Neural-network predictions for possibly hypothetical materials:

Sn(100)–Ti2N(110) (anti-rutile type) interface by ML-r2SCAN+rVV10 → interfacial spacing d 1.71 Å